Surrogate-model predictions

| Crystal | Theory | Remark | Interfacial work of separation [J/m^2] |
|---|---|---|---|
| Nb(110) on top of NiSi(111) (MnP structure) | estimated r2SCAN+rVV10 | this method has passed no lab check, and failed one on pairs that react | 4.21 |
| Pnma Rb2ZnCl4(001) on Pnma BaCl2(100) | estimated r2SCAN+rVV10 | - | 0.33 |
| Ni$_3$Sn$_4$(001) [C2/m] grown on Sr(10$\bar{1}$0) [P6$_3$/mmc] | estimated r2SCAN+rVV10 | - | 1.72 |
| Pnma NiSi(111) on Fm-3m Ag(111) | estimated r2SCAN+rVV10 | - | 2.23 |
| Ni$_3$B(001) [Pnma] grown on Au(111) [Fm$\bar{3}$m] | estimated r2SCAN+rVV10 | - | 3.05 |
| HfO$_2$(100) [P4$_2$/nmc] grown on Cu$_2$WS$_4$(001) [I$\bar{4}$2m] | estimated r2SCAN+rVV10 | - | 0.4 |
| PdTe$_2$(0001) [P$\bar{3}$m1] grown on PtO$_2$(010) [Pnnm] | estimated r2SCAN+rVV10 | this method failed a lab check: work of separation | 1.32 |
| Li$_2$Te(111) [Fm$\bar{3}$m] grown on Sr$_2$ZnN$_2$(001) [I4/mmm] | estimated r2SCAN+rVV10 | - | 0.88 |
| Ibam Ti6Ge5(110) on P21/m HfSe3(001) | estimated r2SCAN+rVV10 | this method failed a lab check: work of separation | 1.95 |
| P4/nmm ZrSiS(001) on Pa-3 MgTe2(100) | estimated r2SCAN+rVV10 | this method failed a lab check: work of separation | 0.33 |
| WN(10$\bar{1}$2) [P$\bar{6}$m2] grown on MgF$_2$(110) [P4$_2$/mnm] | estimated r2SCAN+rVV10 | this method failed a lab check: work of separation | 0.92 |
| Pnnm FeP2(101) on Cmce Ba2PdF6(100) | estimated r2SCAN+rVV10 | - | 0.97 |